Estimates, from a fitted model

# ML-estimated fundamental band gap [eV]
Rb₂Nd₄Li₆ZrTe₁₂ | 1.25
Ce0.75Bi1.25Se3 | 0.51
NaCu₃TiS₄ | 2.13
BaCuSeBr | 2.72
K0.88Ti3.76Fe0.24O8 | 2.38
BaLi₂GeSe₀.₄S₃.₆ | 3.34
In₀.₄₄Ga₀.₅₆P | 1.99
Al₀.₇Y₀.₃MnAsO | 1.24
RbAlSnS₄ | 3.00
Ti₀.₆Zr₀.₄O₂ (P4₂/mnm) | 3.38
CdFe₂S₄ (Fd-3m) | 0.85
Ce₃RuSe₅Cl₂ | 1.25
Ge₂K₄Rb₂Se₆Te | 2.15
Pr₄S₃O₄ | 2.55
Li2SiPbS4 | 2.65
Ag₆GeCrS₈ | 1.14
Li0.5Zn0.5Ge0.63Ga1.37N3 | 3.22
AsS0.96Te0.04 (P21/c) | 2.16
Hg7B4Se13 | 1.69
SmMgB₅S₁₀ | 2.79
CaICl | 6.29
Gd₂SeO₆ | 4.82
ZrPbBr6 (Cmme) | 2.99
TlBi₀.₇₆Sb₀.₂₄Te₂ | 0.10